According to ML-r2SCAN with HSE06 band edges, the tantalum self-interstitial (Ta(i)) in fergusonite TaHoO4 in C2/c (remark: further charges may be stable; 4f levels left out) has an ε(+/0) − Ev of 4.40 eV. At the ML-r2SCAN with HSE06 band edges level, Cr on Li's site in Rb2Li14Pb3O14 in Immm (remark: further charges may be stable) shows an ε(+/0) − Ev of 2.90 eV. At the ML-r2SCAN with HSE06 band edges level, a lithium interstitial (Li(i)) in PtNa2H6 in Fm-3m (remark: further charges may be stable) shows an ε(+/0) − Ev of 4.39 eV. According to ML-r2SCAN with HSE06 band edges, a molybdenum vacancy (VMo) in Mo2ZnO7 in P-1 (remark: further charges may be stable) has an ε(+/0) − Ev of 1.65 eV. According to ML-HSE06, an oxygen vacancy (VO) in ZrPb2GeO6 in P4mm (remark: further charges may be stable) has an ε(+/0) − Ev of 2.82 eV. At the ML-HSE06 level, Y on Sr's site in SrTaF7 in P21/m (remark: further charges may be stable) shows an ε(+/0) − Ev of 6.65 eV. At the ML-HSE06 level, antisite tungsten on the magnesium sublattice (WMg) in WMgZn2O6 in P21/c (remark: further charges may be stable) shows an ε(+/0) − Ev of 4.01 eV. At the ML-DD-RSH-CAM level, a hydrogen interstitial (H(i)) in NbOF3 in Cmcm (remark: further charges may be stable) shows an ε(+/0) − Ev of 5.39 eV. At the ML-HSE06 level, a magnesium-on-aluminum substitution (MgAl) in Al2Ag2Te3S in C2 (remark: further charges may be stable) shows an ε(+/0) − Ev of 0.01 eV. At the ML-r2SCAN+rVV10 with HSE06 band edges level, a tin-on-arsenic substitution (SnAs) in InLiK2As2 in Cmce (remark: further charges may be stable) shows an ε(+/0) − Ev of 0.10 eV. According to ML-DD-RSH-CAM, Zr on Dy's site in RbDyS2 in R-3m (remark: further charges may be stable; 4f levels left out) has an ε(+/0) − Ev of 3.14 eV. According to ML-r2SCAN with HSE06 band edges, a nitrogen vacancy (VN) in CaCN2 in R-3m (remark: further charges may be stable) has an ε(+/0) − Ev of 3.85 eV. At the ML-r2SCAN+rVV10 with HSE06 band edges level, the actinium self-interstitial (Ac(i)) in Ac2S3 in Fddd (remark: further charges may be stable) shows an ε(+/0) − Ev of 3.00 eV. At the ML-HSE06 level, a platinum-on-scandium substitution (PtSc) in Rb3ScAs2O8 in P21 (remark: further charges may be stable) shows an ε(+/0) − Ev of 1.69 eV. At the ML-HSE06 level, antisite silicon on the yttrium sublattice (SiY) in YRbSiS4 in P21 (remark: further charges may be stable) shows an ε(+/0) − Ev of 2.02 eV. At the ML-HSE06 level, a cobalt-on-copper substitution (CoCu) in CuPN2 in I-42d (remark: further charges may be stable) shows an ε(+/0) − Ev of 2.02 eV. According to ML-r2SCAN with HSE06 band edges, I on O's site in NaVO2F2 in P21 (remark: further charges may be stable) has an ε(+/0) − Ev of 2.59 eV. At the ML-DD-RSH-CAM level, Si on La's site in LaSi3As5 in Cm (remark: further charges may be stable) shows an ε(+/0) − Ev of 0.34 eV. According to ML-HSE06, the zirconium self-interstitial (Zr(i)) in Cd3ZrSr2SeS6 in P21 (remark: further charges may be stable) has an ε(+/0) − Ev of 2.34 eV. At the ML-r2SCAN with HSE06 band edges level, antisite osmium on the fluorine sublattice (OsF) in LiF4Os2H13 in P63/mmc (remark: further charges may be stable) shows an ε(+/0) − Ev of 2.18 eV. According to ML-HSE06, a gallium-on-beryllium substitution (GaBe) in SnBe2SiAs4 in I-4 (remark: further charges may be stable) has an ε(+/0) − Ev of 1.33 eV. At the ML-HSE06 level, a zirconium-on-scandium substitution (ZrSc) in Sc2O3 in Pnma (remark: further charges may be stable) shows an ε(+/0) − Ev of 4.03 eV. At the ML-HSE06 level, Si on B's site in Ag2InBTe4 in I-4 (remark: further charges may be stable) shows an ε(+/0) − Ev of 1.16 eV. At the ML-HSE06 level, a zinc-on-magnesium substitution (ZnMg) in Mg3TeSe2 in Cc (remark: further charges may be stable) shows an ε(+/0) − Ev of 0.01 eV. At the ML-HSE06 level, a lithium interstitial (Li(i)) in Ti3GeO8 in C222 (remark: further charges may be stable) shows an ε(+/0) − Ev of 3.83 eV. According to ML-DD-RSH-CAM, antisite selenium on the arsenic sublattice (SeAs) in In3CuAs2Se2 in P-4m2 (remark: further charges may be stable) has an ε(+/0) − Ev of 0.67 eV. At the ML-HSE06 level, Co on Mg's site in MgCdSe2 in P-4m2 (remark: further charges may be stable) shows an ε(+/0) − Ev of 0.01 eV. At the ML-r2SCAN with HSE06 band edges level, a nickel-on-lithium substitution (NiLi) in Li3SbO4 in P2/c (remark: further charges may be stable) shows an ε(+/0) − Ev of 4.21 eV. According to ML-HSE06, a zinc-on-antimony substitution (ZnSb) in half-Heusler PtTmSb (remark: further charges may be stable; 4f levels left out) has an ε(+/0) − Ev of 0.01 eV. According to ML-DD-RSH-CAM, an oxygen-on-nitrogen substitution (ON) in TaThGe6N11 in R3c (remark: further charges may be stable) has an ε(+/0) − Ev of 3.50 eV. According to ML-HSE06, the copper self-interstitial (Cu(i)) in Cu4NpY2Li2S6 in P-3m1 (remark: further charges may be stable) has an ε(+/0) − Ev of 1.54 eV. At the ML-r2SCAN+rVV10 with HSE06 band edges level, Te on As's site in LaAsS3 in Pnma (remark: further charges may be stable) shows an ε(+/0) − Ev of 0.87 eV.